Machine-learning estimates, not calculations

Task: estimate the estimated HSE06 result for a single Hf atom replacing Si and As at a site normally held by Si side by side in β-Si3N4.
Answer: binding energy at E_F = the conduction band's bottom -0.55 eV

Q: What does ML-HSE06 give for the Ag_Si-Pt_Si pair in silicon?
A: The charge-neutral pair binding energy is 1.54 eV.

Task: estimate the ML-r2SCAN result for N(i) in the +1 charge state in In2O3 (bixbyite).
Answer: migration energy 1.88 eV

Task: estimate the ML-HSE06 result for Ag on Ge's site next to Y on Ge's site in quartz-type GeO2.
Answer: binding energy (positive if they attract) (Fermi level at the host's own trapped hole's level) 0.45 eV

Task: estimate the ML-estimated HSE06 result for the Ta-on-Hf substitution and an extra Li atom between lattice sites side by side in polar orthorhombic HfO2 (remark: shallow levels aren't counted).
Answer: transition level above valence band (-2/-3) 5.22 eV

Task: estimate the ML-predicted HSE06 result for a complex of Mg on the Cu site and substitutional Zr on the Cu sublattice in cuprite Cu2O (remark: shallow levels aren't counted).
Answer: +2/+1 charge-state transition energy above the VBM 1.01 eV

Task: estimate the estimated HSE06 result for the La_Ga substitutional defect as a nearest neighbour of the Mn_Ga substitutional defect in wurtzite GaN in P63mc (remark: shallow levels aren't counted).
Answer: position of the +2/+1 level above the VBM 0.39 eV

Q: What does ML-predicted HSE06 give for the Al_O-C_Al pair in α-Al2O3 (remark: shallow levels aren't counted)?
A: The ε(0/-1) − E_V is 5.02 eV.

Q: What does ML-HSE06 give for the interstitial Lu atom, q = +1 in GaP (zinc-blende)?
A: The diffusion barrier is 1.46 eV.

Task: estimate the estimated HSE06 result for a complex of a B atom occupying a C site and an extra, interstitial Li atom in diamond.
Answer: neutral binding energy 6.13 eV

Q: What does ML-HSE06 give for interstitial K next to interstitial O in α-quartz SiO2 (remark: shallow levels aren't counted)?
A: The thermodynamic charge transition level (0/-1) from the valence band is 3.25 eV.

Q: What does ML-predicted HSE06 give for the 1NN complex of Cu at a site normally held by Mg with a single Fe interstitial in rock-salt MgO?
A: The pair binding energy at total charge 0 is 1.17 eV.

Task: estimate the estimated HSE06 result for the nearest-neighbour pair of interstitial Mn and K at an interstitial site in zinc-blende GaAs in F-43m.
Answer: binding energy of the pair in charge state +1 0.17 eV

Q: What does ML-HSE06 give for interstitial hydrogen beside substitutional platinum on the carbon sublattice in 4H-SiC?
A: The pair binding energy for a Fermi level at the conduction band's bottom is 0.51 eV.

Q: What does estimated HSE06 give for the nearest-neighbour pair of As at a site normally held by O and one Sn atom in place of a host Ga atom in beta-Ga2O3 in C2/m?
A: The complex binding energy for total charge +6 is -1.74 eV.

Q: What does ML-estimated HSE06 give for W on Si's site next to interstitial Be in hafnon, HfSiO4?
A: The binding energy for W_Si(-1) + Be_i(0) → W_Si–Be_i(-1) is 1.6 eV.

Task: estimate the ML-estimated HSE06 result for the Al_Hf substitutional defect directly beside Li on the Hf sublattice in HfZrO4 in Pc (an ordered alloy) (remark: shallow levels aren't counted).
Answer: ε(-2/-4) − E_V 2.05 eV

Task: estimate the estimated r2SCAN result for Ti in interstitial configuration carrying total charge +1 in SnO2 (rutile).
Answer: migration barrier 0.77 eV

Task: estimate the estimated HSE06 result for phosphorus at an oxygen site paired with a C_i interstitial in bixbyite Sc2O3 (remark: shallow levels aren't counted).
Answer: transition level for +3/+1 relative to the VBM 2.87 eV

Q: What does surrogate HSE06 give for a single C atom replacing Ge with the Mn interstitial as its nearest neighbour in germanium?
A: The energy gain upon C_Ge(0) + Mn_i(0) → C_Ge–Mn_i(0) is 0.36 eV.

Q: What does estimated r2SCAN give for Pt on interstitial sites in charge state +1 in litharge-type SnO?
A: The migration enthalpy is 0.87 eV.

Task: estimate the surrogate HSE06 result for Cl on O's site next to Sc on La's site in hexagonal La2O3.
Answer: E_B (neutral) 0.77 eV

Q: What does ML-HSE06 give for a vacancy left by a missing W atom directly beside substitutional Re on the W site in 2H-WS2 in P63/mmc?
A: The binding energy (attraction positive) for Re_W(0) + v_W(-2) → Re_W–v_W(-2) is 1.27 eV.

Q: What does ML-estimated HSE06 give for Ba on Si's site next to W on Si's site in orthorhombic Si2N2O?
A: The energy lowering upon pairing, Ba_Si(-2) + W_Si(-1) → Ba_Si–W_Si(-3) is -0.78 eV.